A fitted model's guesses for known or invented materials:

[ML-DFT-r2SCAN] monoclinic UTiSe4 in #10: electrical resistivity at 300 K = 127 uOhm cm
[ML-DFT-PBEsol] cubic PdLa3 in #221: electrical resistivity at 300 K = 82 uOhm cm
[ML-DFT-r2SCAN] monoclinic SrZnCoBiPd in #15: electrical resistivity at 300 K = 69 uOhm cm
[ML-DFT-r2SCAN] Y4AgS2 in Cmcm: electrical resistivity at 300 K = 85 uOhm cm
[ML-DFT-r2SCAN] DyNiZn2 in Cmcm: electrical resistivity at 300 K = 26.8 uOhm cm
[ML-DFT-r2SCAN] tetragonal V14Si4Ge2Mo4Ru in #107: electrical resistivity at 300 K = 61 uOhm cm
[ML-PBEsol + spin-orbit coupling] rhombohedral Rb2AlPd3S in #166: electrical resistivity at 300 K = 41.1 uOhm cm
[ML-DFT-r2SCAN] tetragonal BaAl15CrAg in #107: electrical resistivity at 300 K = 31.7 uOhm cm
[ML-PBEsol + spin-orbit coupling] tetragonal Hf3Sn2 in #127: electrical resistivity at 300 K = 58 uOhm cm
[ML-DFT-r2SCAN] cubic Nb2MnRu in #225: electrical resistivity at 300 K = 31.0 uOhm cm
[ML-DFT-r2SCAN] rhombohedral ScMnGe in #160: electrical resistivity at 300 K = 108 uOhm cm
[ML-DFT-r2SCAN] ZrZnGe in I422: electrical resistivity at 300 K = 26.7 uOhm cm